Estimates for ideal, clean interfaces

a film of hexagonal Hf(10-11) on tetragonal TiAlN2(110) [rock salt (100)] was studied in ML-r2SCAN+rVV10, where its work of separation equals 3.4 J m⁻².
Within ML-r2SCAN+rVV10, a film of cubic YMg(110) on monoclinic YTaO4(010) (remark: this method failed a lab check: work of separation) is found to have a work of separation of 1.22 J m⁻².
a film of rhombohedral Pt3Te4(0001) on hexagonal Ni3N(0001) was studied in ML-r2SCAN+rVV10, where its work of separation equals 2.12 J m⁻².
Within ML-r2SCAN+rVV10, a film of hexagonal NbSe2(0001) on rhombohedral Ca2Pt3O8(0001) (remark: this method failed a lab check: work of separation) is found to have a work of separation of 0.63 J m⁻².
Within ML-r2SCAN+rVV10, a film of δ-Ni2Si(100) on orthorhombic Fe3Al2Si4(001) is found to have a work of separation of 4.29 J m⁻².
Within ML-r2SCAN+rVV10, a film of cubic LaMg2(111) on 4H SiC(0001)A (remark: this method failed a lab check: work of separation) is found to have a work of separation of 4.41 J m⁻².
Within ML-r2SCAN+rVV10, a film of tetragonal CuAlS2(110) on orthorhombic MgTe2O5(001) is found to have a work of separation of 0.86 J m⁻².
Within ML-r2SCAN+rVV10, P4/nmm InBi(001) on I41md NbAs(001) is found to have a work of separation of 1.96 J m⁻².
Within ML-r2SCAN+rVV10, a film of hexagonal YGa2(11-20) on trigonal MgCl2(0001) (remark: this method failed a lab check: work of separation) is found to have a work of separation of 0.21 J m⁻².
a film of cubic ZrRh3(111) on B2 HoMg(110) was studied in ML-r2SCAN+rVV10, where its work of separation equals 3.47 J m⁻².
Within ML-r2SCAN+rVV10, a film of fcc Pb(100) on orthorhombic antiperovskite Ba3GeO(010) (remark: this method failed a lab check: work of separation) is found to have a work of separation of 0.71 J m⁻².
a film of orthorhombic Ca2SiO4(010) on cubic ZrO2(110) was studied in ML-r2SCAN+rVV10, where its work of separation equals 1.65 J m⁻².
Within ML-r2SCAN+rVV10, P-31c Ti6O(10-10) on Fm-3m YB12(111) is found to have a work of separation of 7.27 J m⁻².
Within ML-r2SCAN+rVV10, CoAl(110) on BaO(110) (rock salt structure) (remark: this method failed a lab check: a work of adhesion's change between two substrates) is found to have a work of separation of 1.14 J m⁻².
Within ML-r2SCAN+rVV10, Pm-3m Sr3BiN(100) on I4/mmm Ca4As2O(001) is found to have a work of separation of 0.93 J m⁻².
P42/mnm V8N(110) on P-4m2 InGaSb2(112) [zincblende (110)] was studied in ML-r2SCAN+rVV10 (remark: this method failed a lab check: work of separation), where its work of separation equals 2.8 J m⁻².